ML-r2SCAN with hybrid band edges gives the interface between a-GeO and single-layer MoS₂ (remark: a learned potential made the glass; this method failed a lab check) a conduction band offset (CBO, barrier for electrons) of 1.53 eV.
ML-r2SCAN with hybrid band edges gives the interface between a-Ta₀.₈Zr₀.₂O₂.₄ and Si (remark: a learned potential made the glass; this method failed a lab check) a conduction band offset (CBO, barrier for electrons) of 0.70 eV.
ML-r2SCAN with hybrid band edges predicts that amorphous Si1O0.44N1.04 on monolayer WSe2 (remark: a learned potential made the glass; this method failed a lab check) has a conduction band offset (CBO, barrier for electrons) of 1.57 eV.
ML-r2SCAN with hybrid band edges gives the interface between a-Be₀.₇Ge₀.₃O₁.₃ and Si (remark: a learned potential made the glass; this method failed a lab check) a conduction band offset (CBO, barrier for electrons) of 1.35 eV.
ML-r2SCAN with hybrid band edges predicts that the interface between a-Ti₀.₈Be₀.₂O₁.₈ and 4H-SiC (remark: a learned potential made the glass; this method failed a lab check) has a conduction band offset (CBO, barrier for electrons) of -0.36 eV.
ML-r2SCAN with hybrid band edges predicts that the interface between a-Zr₀.₈Al₀.₂S₁.₃₈N₀.₃₅ and GaN (remark: a learned potential made the glass; this method failed a lab check) has a conduction band offset (CBO, barrier for electrons) of 0.64 eV.
ML-r2SCAN with hybrid band edges gives the interface between a-Al₀.₉Hf₀.₁O₁.₅₅ and single-layer MoS₂ (remark: a learned potential made the glass; this method failed a lab check) a conduction band offset (CBO, barrier for electrons) of 2.29 eV.
ML-r2SCAN with hybrid band edges gives the interface between a-Hf₀.₈Y₀.₂O₁.₆₃N₀.₁₈ and GaN (remark: a learned potential made the glass; this method failed a lab check) a conduction band offset (CBO, barrier for electrons) of 1.57 eV.